Machine-learning estimates, not calculations

1. SiC (space group F-43m), Mo migration by the vacancy mechanism, 3C, on Si's site, paired with a vacancy of Si, charge 0: estimated r2SCAN migration barrier 5.04 eV